Crystal	Functional	Remark	Density [g/cm³]
melt-quenched amorphous Si-B-O (cation ratio Si:B = 83:17)	ML-r2SCAN+rVV10	a learned potential made the glass	2.1
a-Co-Ca-Nb-Zr (14 at.% Ca, 7 at.% Nb and 4 at.% Zr, balance Co)	ML-r2SCAN meta-GGA	a learned potential made the glass	6.8
a-Fe-Co (38 at.% Co, balance Fe)	ML-r2SCAN meta-GGA	a learned potential made the glass	8.1
amorphous Fe49Ta18B13Al20	ML-r2SCAN meta-GGA	a learned potential made the glass	8.7
melt-quenched amorphous lanthanum aluminum magnesium oxide (La₀.₄₅Al₀.₄₁Mg₀.₁₄O₁.₄₃)	ML-r2SCAN+rVV10	a learned potential made the glass	4.8
amorphous La78Nb14Ta8 oxide	ML-r2SCAN+rVV10	a learned potential made the glass	6.3
melt-quenched amorphous titanium niobium gallium zirconium oxide (Ti₀.₆₅Nb₀.₂Ga₀.₁₂Zr₀.₀₃O₂.₀₄)	ML-r2SCAN+rVV10	a learned potential made the glass	4.3
melt-quenched amorphous zirconium lanthanum hafnium oxide (Zr₀.₅₆La₀.₃₄Hf₀.₁O₁.₈₃)	ML-r2SCAN+rVV10	a learned potential made the glass	6.1
amorphous Si72La17Hf11 oxide	ML-r2SCAN+rVV10	a learned potential made the glass	3.7
melt-quenched amorphous ZrBaON (29.6 at.% Zr, 9.9 at.% Ba, 43.6 at.% O and 17 at.% N)	ML-r2SCAN+rVV10	a learned potential made the glass	5.4
melt-quenched amorphous silicon germanium strontium magnesium oxide (Si₀.₆₈Ge₀.₁₂Sr₀.₁₂Mg₀.₀₈O₁.₈)	ML-r2SCAN+rVV10	a learned potential made the glass	2.8
melt-quenched amorphous Se-As-Te (42 at.% As and 15 at.% Te, balance Se)	ML-r2SCAN+rVV10	a learned potential made the glass	4.7
amorphous Zn81Al10In9 oxide	ML-r2SCAN+rVV10	a learned potential made the glass	5.4
melt-quenched amorphous S-Te-Ti (42 at.% Te and 3 at.% Ti, balance S)	ML-r2SCAN+rVV10	a learned potential made the glass	4.0
melt-quenched amorphous SiBaON (32.9 at.% Si, 2.9 at.% Ba, 55.2 at.% O and 9 at.% N)	ML-r2SCAN+rVV10	a learned potential made the glass	2.7
melt-quenched amorphous SiLaZrON (28.5 at.% Si, 7.1 at.% La, 4 at.% Zr, 30.2 at.% O and 30.2 at.% N)	ML-r2SCAN+rVV10	a learned potential made the glass	3.9
melt-quenched amorphous tin zirconium indium oxide (Sn₀.₅Zr₀.₂₆In₀.₂₄O₁.₈₈)	ML-r2SCAN+rVV10	a learned potential made the glass	6.3
amorphous Hf41S26Al21Zn12 oxide	ML-r2SCAN+rVV10	a learned potential made the glass	5.8
melt-quenched amorphous aluminum hafnium scandium oxide (Al₀.₅₅Hf₀.₂₉Sc₀.₁₆O₁.₆₄₅)	ML-r2SCAN+rVV10	a learned potential made the glass	5.5
melt-quenched amorphous La-Ta-O (cation ratio La:Ta = 83:17)	ML-r2SCAN+rVV10	a learned potential made the glass	6.7
melt-quenched amorphous Sn-B-O (cation ratio Sn:B = 85:15)	ML-r2SCAN+rVV10	a learned potential made the glass	6.1
melt-quenched amorphous Al-Ta-O (cation ratio Al:Ta = 96:4)	ML-r2SCAN+rVV10	a learned potential made the glass	3.5
a-Cu-Al-Fe-P (24 at.% Al, 20 at.% Fe and 6 at.% P, balance Cu)	ML-r2SCAN meta-GGA	a learned potential made the glass	6.8
melt-quenched amorphous indium gallium germanium oxide (In₀.₄₈Ga₀.₃₃Ge₀.₁₉O₁.₅₉₅)	ML-r2SCAN+rVV10	a learned potential made the glass	5.9